Neural-network predictions for real and hypothetical materials (not calculations).

With ML-DFT (r2SCAN), we obtain for trigonal Sm2YIr2 (P-3m1, No. 164) an enthalpy of formation of -0.8 eV/atom.

With ML-DFT (r2SCAN), we obtain for amorphous Ga30P10Se60 (remark: a learned potential made the glass) a static relative permittivity of 11.

With an ML model of a dielectric-dependent hybrid with spin–orbit coupling, we obtain for the AgNbO3/AgTaO3 heterojunction (substrate: SrTiO3(001)) (remark: this method failed a lab check) a CBO (AgTaO3 relative to AgNbO3) of 0.8 eV.

With ML-r2SCAN+rVV10, we obtain for tetragonal CaRaO2 (I-42d, No. 122) a rigidity modulus of 18 GPa.

With ML-DFT (r2SCAN), we obtain for an orthorhombic LaNb2O6Cl(120) slab (Pnma, No. 62) an ionization potential of 7.2 eV.

Calculations on a neutral vacant Ga site in triclinic AlIn4GaAs6 (P-1, No. 2) (Ga-rich limit) with ML-DFT (r2SCAN) yield an E_form of 3.6 eV.

With ML-DFT (r2SCAN), we obtain for amorphous Nb66B20Si14 (remark: a learned potential made the glass) a mass density ρm of 7.3 g/cm³.

Calculations on an orthorhombic AgCuF5(111) slab (Cmcm, No. 63) with ML-DFT (r2SCAN) yield a surface energy γ of 0.4 J m⁻².

With ML-DFT (r2SCAN), we obtain for a single In ↔ Sc site swap in cubic Sc3InO (Pm-3m, No. 221) (charge: 0) a swap energy ΔE_swap for two nearby atoms of 4.2 eV.

Calculations on β-Ga2O3 (100) with a Ta3B4 overlayer with ML-DFT (r2SCAN) yield an interface energy E_int of 1.3 J m⁻².

Calculations on tetragonal CaGeC13 (P-4, No. 81) with ML-r2SCAN, quasi-harmonic to first order yield a direction-averaged linear expansion coefficient αL(300 K) computed with the r2SCAN functional of 5 10⁻⁶/K.

With ML-r2SCAN+rVV10, we obtain for cubic Na2Ti2O5 (P-43m, No. 215) an isotopically pure average lattice thermal conductivity at 300 K (r2SCAN, BTE) of 2.9 W/(m·K).